Estimated by a model fitted to DFT

With ML-r2SCAN+rVV10, we obtain for Pm3̄m BaMoO₃ (100) on top of Fm3̄m Co₂FeAl (111) a work of separation (WoS) of 3.17 J/m2.
With ML-r2SCAN+rVV10, we obtain for Fm-3m Al(111) on I4/mcm Mo5Si3(100) a work of separation (WoS) of 3.8 J/m2.
With ML-r2SCAN+rVV10, we obtain for Fd3̄m LaPt₂ (111) on top of Pm3̄m ZrIr₃ (111) a work of separation (WoS) of 4.06 J/m2.
Calculations on R32 Ni₃Se₂ (011̄2) on top of I4̄2d CuInSe₂ (101) with ML-r2SCAN+rVV10 (remark: this method failed a lab check: work of separation) yield a work of separation (WoS) of 0.46 J/m2.
With ML-r2SCAN+rVV10, we obtain for Fd-3m YRh2(110) on C2/c Cu6Sn5(001) a work of separation (WoS) of 3.09 J/m2.
Calculations on Pm3̄m HoRh (110) on top of I4̄2d CuGaS₂ (101) with ML-r2SCAN+rVV10 (remark: this method failed a lab check: work of separation) yield a work of separation (WoS) of 2.24 J/m2.
Calculations on Pm3̄m TbHg (110) on top of Pmmn Ag₃Sn (100) with ML-r2SCAN+rVV10 yield a work of separation (WoS) of 1.9 J/m2.
With ML-r2SCAN+rVV10, we obtain for Fd3̄m C (111) on top of Pnma Ca₃SiO (100) a work of separation (WoS) of 1.86 J/m2.
Calculations on Pm3̄m HfRu (100) on top of R3̄m Ba₂PCl (101̄4) with ML-r2SCAN+rVV10 (remark: this method failed a lab check: work of separation) yield a work of separation (WoS) of 2.09 J/m2.
With ML-r2SCAN+rVV10, we obtain for P3̄m1 Pr₂O₂S (0001) on top of P6₃/mmc WSe₂ (0001) a work of separation (WoS) of 0.35 J/m2.
Calculations on P6₃/mmc Nb₄AlC₃ (0001) on top of P4₂/mnm TaO₂ (110) with ML-r2SCAN+rVV10 yield a work of separation (WoS) of 2.88 J/m2.
With ML-r2SCAN+rVV10, we obtain for Fd-3m ScNi2(100) on P42/mnm MnF2(100) (remark: this method failed a lab check: work of separation) a work of separation (WoS) of 2.58 J/m2.
With ML-r2SCAN+rVV10, we obtain for I4₁/amd Sn (110) on top of Pnma P₂O₅ (100) (remark: this method failed a lab check: work of separation) a work of separation (WoS) of 0.24 J/m2.
Calculations on Fm-3m RbI(110) on Fd-3m Y2Ti2O7(110) with ML-r2SCAN+rVV10 yield a work of separation (WoS) of 0.51 J/m2.
Calculations on Cmc2₁ MoP₂ (111) on top of P6₃/mmc Pt₂Si₃ (0001) with ML-r2SCAN+rVV10 yield a work of separation (WoS) of 2.29 J/m2.
Calculations on F4̄3m GaAs (110) on top of Fd3̄m Si (100) with ML-r2SCAN+rVV10 yield a work of separation (WoS) of 1.79 J/m2.
Calculations on Im3̄m W (100) on top of Pm3̄m YPd₃ (100) with ML-r2SCAN+rVV10 yield a work of separation (WoS) of 4.6 J/m2.
With ML-r2SCAN+rVV10, we obtain for Pm-3m PaIr3(111) on I4/mcm Ta2Si(112) a work of separation (WoS) of 4.64 J/m2.
Calculations on Pmn2₁ TaIrTe₄ (001) on top of Fm3̄m Yb (111) with ML-r2SCAN+rVV10 yield a work of separation (WoS) of 1.57 J/m2.
Calculations on Ca(001) on C(001) (diamond structure) with ML-r2SCAN+rVV10 (remark: this method failed its lab check) yield an interfacial cleavage energy of 2.49 J/m2.
Calculations on Cmc21 Si2N2O(100) on R-3m Ba3V2O8(0001) with ML-r2SCAN+rVV10 yield a work of separation (WoS) of 0.79 J/m2.
With ML-r2SCAN+rVV10, we obtain for Im-3m W(110) on I4/mcm Nb5Ge3(211) a work of separation (WoS) of 4.62 J/m2.
With ML-r2SCAN+rVV10, we obtain for Fm3̄m CaF₂ (110) on top of P4₂/ncm AuBr (001) a work of separation (WoS) of 0.2 J/m2.
With ML-r2SCAN+rVV10, we obtain for Co (0001) on top of GaPO₄ (011̄2) (remark: this method failed a lab check: a work of adhesion's change between two substrates) an interfacial cleavage energy of 1.37 J/m2.